Approximate values from a learned model for real and hypothetical materials (not calculations)

| Crystal | Theory | Electron barrier [eV] |
|---|---|---|
| Os (0001) bonded to TiO2-ended SrTiO3 (001) | ML-r2SCAN+rVV10 with HSE06 band edges | 0.44 |